{"compound": "cadmium diarsenate (Cd2As2O7)", "space_group": "#2", "method": "ML-r2SCAN shifted to the HSE06 gap", "Abbe value": 36.7}
{"compound": "Ra3MgTa2O9", "space_group": "#164", "method": "ML-r2SCAN shifted to the HSE06 gap", "Abbe value": 36.5}
{"compound": "NAuC2", "space_group": "P4/mmm", "method": "ML-r2SCAN shifted to the HSE06 gap", "Abbe value": 12.4}
{"compound": "CuCdZnAlTe4", "space_group": "I-4", "method": "ML-r2SCAN+rVV10 shifted to the HSE06 gap", "Abbe value": 7.9}
{"compound": "Ca2NbO4Cl", "space_group": "#57", "method": "ML-r2SCAN shifted to the HSE06 gap", "Abbe value": 38.5}
{"compound": "KCsTiO3", "space_group": "C2/c", "method": "ML-r2SCAN shifted to the HSE06 gap", "Abbe value": 34.9}
{"compound": "Cs2Ag2HgCl6", "space_group": "C2/m", "method": "ML-r2SCAN+rVV10 shifted to the HSE06 gap", "Abbe value": 20.1}
{"compound": "Li2La2Ta2O9", "space_group": "#15", "method": "ML-r2SCAN shifted to the HSE06 gap", "Abbe value": 38.2}
{"compound": "MgAlH5", "space_group": "#14", "method": "ML-r2SCAN shifted to the HSE06 gap", "Abbe value": 23.7}
{"compound": "Cu3ScO6", "space_group": "C2/m", "method": "ML-r2SCAN+U shifted to the HSE06 gap", "Abbe value": 4.99}
{"compound": "C8H6AgN3", "space_group": "#14", "method": "ML-r2SCAN+rVV10 shifted to the HSE06 gap", "Abbe value": 18.6}
{"compound": "Sr2BiNbO6", "space_group": "#36", "method": "ML-r2SCAN shifted to the HSE06 gap + SOC", "Abbe value": 26.5}
{"compound": "Rb2NaSnOF5", "space_group": "I4mm", "method": "ML-r2SCAN shifted to the HSE06 gap", "Abbe value": 62.7}
{"compound": "O8H4Sc2S6", "space_group": "P21/c", "method": "ML-r2SCAN+rVV10 shifted to the HSE06 gap", "Abbe value": 13.0}
{"compound": "Cs8Pd4Se3S9", "space_group": "#166", "method": "ML-r2SCAN shifted to the HSE06 gap", "Abbe value": 5.70}
{"compound": "C18H17SO", "space_group": "#2", "method": "ML-r2SCAN+rVV10 shifted to the HSE06 gap", "Abbe value": 10.1}